Task: estimate the ML-HSE06 + SOC result for GaN/In0.0625Ga0.9375N on Al0.0625Ga0.9375N(0001) (remark: this method failed a lab check).
Answer: conduction band offset of In0.0625Ga0.9375N with respect to GaN -0.18 eV

Task: estimate the ML-r²SCAN with hybrid band edges result for amorphous Ta0.7Tb0.3O2.2 on 4H-SiC (remark: a learned potential made the glass; this method failed a lab check; 4f levels left out).
Answer: conduction-band offset ΔE_c (Ta0.7Tb0.3O2.2 minus 4H-SiC) 0.33 eV

Task: estimate the ML-r²SCAN result for BaAs6N12H4 in Fmm2.
Answer: E_form -0.07 eV atom⁻¹

Q: What does ML-r²SCAN give for the interface between PbCd and a-Al2O3 (remark: a learned potential made the glass)?
A: The unrelaxed work of adhesion is 0.34 J/m2.

Task: estimate the ML-r²SCAN on a learned potential's paths result for zinc diffusion via vacancies in Zn8SSe7 in F-43m, no. 216 (ion charge: 2, path: the easiest).
Answer: E_mig 1.19 eV

Q: What does ML-r²SCAN give for BeAg2SiO4 in Pca2_1, no. 29?
A: The ε_∞ (r2SCAN) is 4.02.

Q: What does ML-r²SCAN give for the thallium trifluoride(100) surface in Pnma, no. 62 (from the bulk band edges)?
A: The VBM depth below vacuum is 10.33 eV.

Q: What does ML-r²SCAN+U and HSE06 give for manganese orthostannate in P-62c, no. 190?
A: The optical permittivity ε_opt is 4.05.

Task: estimate the ML-r²SCAN result for C/N site exchange in Y8C3N4 in R-3m, no. 166 (charge: 0).
Answer: energy cost of swapping two nearby atoms -0.25 eV

Task: estimate the ML-HSE06 result for In3Te2 in R-3m, no. 166.
Answer: estimated band gap 0.00 eV

Task: estimate the ML-r²SCAN result for a-Si0.45N0.37C0.11H0.07 (mass density 2.494 g cm⁻³) (remark: a learned potential made the glass).
Answer: static k value 8.6

Q: What does ML-r²SCAN+rVV10 with HSE06 band edges give for Cmcm ZrSi(010) on P63/mmc MoTe2(0001) (remark: this method failed a lab check)?
A: The n-SBH is 0.39 eV.

Task: estimate the ML-r²SCAN result for the AlN(10-10)–PdBi2 interface.
Answer: γ_int 2.29 J/m2

Task: estimate the ML-r²SCAN result for Ir6FeAl3Ta2Ca8 in Immm, no. 71.
Answer: modulus of rigidity (G) 35.4 GPa

Q: What does ML-HSE06 give for HgCu2SiO2S2 in Fmm2, no. 42?
A: The optical permittivity ε_opt is 5.74.

Q: What does ML-r²SCAN give for Pb10Sn3Zr2O30 in R-3m, no. 166?
A: The modulus of rigidity (G) is 68 GPa.

Task: estimate the ML-r²SCAN result for InBe2KSe4 in I-42m, no. 121.
Answer: modulus of rigidity (G) 24.3 GPa

Task: estimate the ML-r²SCAN result for the (110) surface of MgO2 in Pa-3 (from the bulk band edges).
Answer: VBM depth below vacuum 6.36 eV

Task: estimate the ML-r²SCAN result for SnMnCs2Se4 in Fddd, no. 70.
Answer: ε_∞ (r2SCAN) 4.39

Task: estimate the ML-r²SCAN result for the SnSr23Si8O40(001) surface in P4, no. 75.
Answer: VBM depth below vacuum 3.19 eV

Q: What does ML-HSE06 give for a selenium monovacancy in In6ZnCaSe17 in I-42d, no. 122 (remark: further charges may be stable)?
A: The (0/-1) CTL above the VBM is 1.58 eV.

Q: What does ML-r²SCAN+rVV10 with HSE06 band edges give for Cu3VS4(110) covered by CoSi(110) (remark: this method failed a lab check)?
A: The n-SBH is 0.89 eV.

Task: estimate the ML-r²SCAN+rVV10 result for a-Al0.5Zr0.37La0.13OxNy (N/(N+O) = 0.14) (remark: a learned potential made the glass).
Answer: energy of formation from the elements -3.17 eV atom⁻¹

Task: estimate the ML-r²SCAN result for Ba6IrPt2 in R-3.
Answer: estimated band gap 0.00 eV

Q: What does ML-r²SCAN+D3 give for amorphous Ge24Ga3S73 (remark: a learned potential made the glass)?
A: The form. energy is -0.21 eV atom⁻¹.

Q: What does ML-r²SCAN+rVV10 give for Ag(001) deposited on PbWO4(101) (remark: this method failed a lab check)?
A: The reversible work per unit area to separate the interface into two free surfaces is 0.53 J/m2.

Q: What does an ML model of the study of a defect (r²SCAN+rVV10, against HSE06's band edges) give for bromine on the sulfur site in ZnTlLiS2 in I-4m2, no. 119 (remark: further charges may be stable)?
A: The defect formation energy (DFE) with E_F at the center of the band gap, under defect-favoring growth conditions is 0.54 eV.

Task: estimate the ML-r²SCAN+rVV10 with HSE06 band edges result for antimony on the selenium site in Al2BiSe4 in P4/nnc, no. 126 (defect formation energy minimized over growth conditions) (remark: further charges may be stable).
Answer: ΔH_f (E_F = E_VBM + E_g/2) 1.01 eV

Q: What does ML-r²SCAN with HSE06 band edges give for P on Se's site in GeIrSe in P21 (remark: further charges may be stable)?
A: The (0/-1) CTL above the VBM is 0.02 eV.

Q: What does ML-r²SCAN+rVV10 on a learned potential's paths give for diffusion of interstitial selenium in digallium triselenide in P6_1, no. 169 (path: the easiest)?
A: The E_mig is 0.34 eV.

Q: What does ML-r²SCAN with HSE06 band edges give for PdCu on InAs(110) (remark: this method failed a lab check)?
A: The n-SBH is -0.37 eV.

Task: estimate the ML-r²SCAN+rVV10 result for Ga2ZnGeP4 in I-42m, no. 121.
Answer: E_form -0.40 eV atom⁻¹